Estimates, from a fitted model

Columns: ML-estimated shear modulus G [GPa]; ML-estimated bulk modulus B [GPa]
Ag<sub>2</sub>Ga<sub>2</sub>La | 31.3, 77
C<sub>0.1832</sub>Hf<sub>0.7328</sub>Br<sub>2</sub> | 10.8, 21
Ir<sub>2</sub>InN<sub>2</sub> | 77, 220
VGa<sub>2</sub> | 75, 110
LuCr<sub>3</sub>C<sub>3</sub> | 98, 200
SiC1.017Ho0.0045B0.0105 | 177, 210
Ti<sub>4</sub>FeN<sub>3</sub> | 129, 230
ZrTiV | 27.7, 100
CoNa2Se2 | 12.7, 29
La<sub>0.9</sub>Gd<sub>0.1</sub>B<sub>5.86</sub> | 119, 170
HfZr<sub>8</sub>Sn<sub>2</sub>C<sub>7</sub> | 115, 170
Ta<sub>2</sub>GaSi (P6<sub>3</sub>/mmc, no. 194) | 97, 190
Mg<sub>0.75</sub>Co<sub>0.25</sub>FeBO<sub>4</sub> | 76, 170
GdAl<sub>0.04</sub>Fe<sub>3.92</sub>Sn<sub>8</sub> | 49.6, 90
Al<sub>0.8</sub>Co<sub>1.58</sub>V<sub>4.74</sub>W<sub>0.88</sub> | 83, 200
NdIr<sub>2</sub>Se<sub>2</sub>O | 45.6, 120
Lu<sub>2</sub>BaAl<sub>2</sub>O<sub>7</sub> | 89, 160
Li0.95Cu0.05N3 | 14.2, 19
AlV<sub>2</sub>N | 119, 180
YFe<sub>4.94</sub>Al<sub>7.06</sub> | 81, 120
Mg<sub>0.95</sub>Li<sub>0.05</sub>SiCu<sub>2</sub> | 60, 100
Ca<sub>3.35</sub>Pr<sub>0.594</sub>La<sub>0.066</sub>Bi<sub>3</sub> | 24.1, 41
Na<sub>0.91</sub>Ca<sub>0.09</sub>Al<sub>0.968</sub>Mg<sub>0.032</sub>Si<sub>2</sub>O<sub>6</sub> | 84, 140
Bi<sub>0.3</sub>Ca<sub>0.7</sub>MnO<sub>3</sub> | 87, 160